Estimated by a model fitted to DFT

When Fm-3m Rh2P(111) on P6222 NbSi2(10-11) is calculated with estimated r²SCAN+rVV10, the work of separation is 3.18 J/m².

We ran estimated r²SCAN+rVV10 on AgMg(110) on top of scheelite-structured HfGeO$_4$(112) (remark: this method failed a lab check: a work of adhesion's change between two substrates) and found that its work of separation is 1.88 J/m².